Machine-learning estimates, not calculations

ML-HSE06 run on HfZrO4 (Pc), nearest-neighbor pair of a V_O vacancy and Cu at a Zr site, an ordered alloy (remark: shallow levels aren't counted) finished: transition level above valence band (+1/0) = 1.49 eV